Neural-network predictions for real and hypothetical materials (not first-principles results)

ML-r2SCANh run on CsSiBi (space group C222_1) finished: theoretical density = 4.82 g/cc
ML-r²SCAN run on Ta-Au-Zn-Al compound TaAuZnAl (space group Pmmm) finished: theoretical density = 12.3 g/cc
ML-HSE06+D3 run on Ge2P2S6 (space group P21/c) finished: theoretical density = 2.99 g/cc
ML-r²SCAN run on YSn6Zn6 (space group Immm) finished: theoretical density = 7.07 g/cc